Compound; Symmetry; Case; Theory; Remark; Result
Na2HgZnF8; P-1; -; ML-r²SCAN; -; estimated band gap 0.27 eV
amorphous Ge11Se56Te33; -; -; ML-r²SCAN+rVV10; a learned potential made the glass; elastic modulus (E) 15.7 GPa
rhombohedral CuBe4O4F; R-3m; -; ML-r²SCAN+U; without LO-TO splitting; top zone-centre optical mode 974 cm⁻¹
amorphous 85SnO2·10HfO2·5ZnO; -; -; ML-r²SCAN with HSE06's shift; "a learned potential made the glass; this method failed a lab check"; estimated Tauc gap energy ET 2.46 eV
tetragonal Ag2Au3Zn3; P4mm; -; ML-r²SCAN; -; estimated band gap 0.00 eV
orthorhombic TbErAg2Se4; Cmm2; Mn(Er) center, at the chemical potential limit most favorable to the defect; ML-r²SCAN with HSE06 band edges; further charges may be stable; formation energy with the Fermi level at midgap -0.17 eV
orthorhombic Al7SiHg12O28; Pnnm; -; ML-HSE06; -; estimated band gap 0.03 eV
Y2TeSe2; Immm; (001) surface; ML-r²SCAN+rVV10; -; ionization potential 6.07 eV
amorphous Si0.52Al0.48O1.032N0.486; -; -; ML-r²SCAN; a learned potential made the glass; form. energy -2.33 eV per atom
rhombohedral La9NiPd2; R-3m; -; ML-r²SCAN; -; shear modulus G 12.0 GPa
cubic Fe (iron); I-43m; dilute Pt impurity; ML-r²SCAN; -; solution energy E_sol (elemental solute reference) -0.35 eV
tetragonal TcAl; P4/mmm; -; ML-PBEsol; -; estimated band gap 0.00 eV
junction between CaHf0.25Ti0.75O3 and KTaO3 on Sr0.5Pb0.5Zr0.5Hf0.5O3(001); -; -; an ML model of a dielectric-dependent hybrid + SOC; this method failed a lab check; VBO (CaHf0.25Ti0.75O3 relative to KTaO3) 0.05 eV
La2RuGa2; C2/m; -; ML-r²SCAN; -; bare plasma frequency ωpl 2.38 eV
monoclinic Tl6Ge3TeSe2; C2/m; -; ML-r²SCAN+rVV10; -; bare plasma frequency ωpl 1.21 eV
monoclinic K3Ba2UO6; C2/m; -; ML-HSE06; without LO-TO splitting; top zone-centre optical mode 548 cm⁻¹
Bi4Ti3O12; Pc; Fe on Ti's site; ML-HSE06; further charges may be stable; (0/−) thermodynamic transition level above the valence band edge 0.65 eV
orthorhombic Mo4NH2; Amm2; -; ML-r²SCAN; -; shear modulus G 157 GPa
cubic Tb7YbSe4O24; Pn-3; -; ML-r²SCAN; -; hole eff. mass 15.5 m₀
triclinic FeNb3O6; P1; -; ML-r²SCAN+U; -; compression modulus 164 GPa
R-3m Ca2AsI(10-14) on Fm-3m NdN(100); -; -; ML-r²SCAN+rVV10 with HSE06 band edges; 4f levels left out; VBO (Ca2AsI relative to NdN) -0.03 eV
titanium containing dissolved yttrium at 500 kelvin; -; -; ML-r²SCAN; -; grain boundary segregation free energy -0.28 eV
HfTi5; Immm; -; ML-r²SCAN; -; shear modulus G 56 GPa
Re(10-10)/1L-α-In2Se3 (tetrahedral In down) contact; -; -; ML-r²SCAN+rVV10; -; unrelaxed separation energy per unit area 4.63 J/m²
cubic TaCu4Au(211); F-43m; from the bulk band edges; ML-r²SCAN; -; ionization potential 4.98 eV
triclinic Se9H8N2Sr7S; P-1; -; ML-r²SCAN+rVV10; -; hole eff. mass 2.86 m₀
triclinic Rb2WS4 (rubidium tetrathiotungstate); P-1; (001) surface plane; ML-r²SCAN+rVV10; -; ionization potential 5.20 eV
a-SiO2/a-HfO2 interface with Zr–Ti oxide interlayer (cation ratio 75:25); -; -; ML-r²SCAN; "a learned potential made the glass; this method failed a lab check; the HfO2 is largely crystalline"; threshold voltage shift ΔVth -0.063 V
hexagonal W15Se19; P6_3/m; neutral V(W) center, under tungsten-rich conditions; ML-r²SCAN; -; energy of formation 2.02 eV
NdSe(100) [Fm-3m]/BaTiO3(100) [Amm2] stack; -; -; ML-r²SCAN+rVV10 with HSE06 band edges; "this method failed a lab check; 4f levels left out"; Schottky barrier to the conduction band 0.14 eV
amorphous Nd0.7Mg0.3O0.98N0.25/GaN insulator-semiconductor interface; -; -; ML-r²SCAN with hybrid band edges; "a learned potential made the glass; this method failed a lab check; 4f levels left out"; conduction-edge offset (Nd0.7Mg0.3O0.98N0.25 minus GaN) 0.79 eV
cubic TaMnCoSn; F-43m; -; ML-HSE06; -; estimated band gap 0.00 eV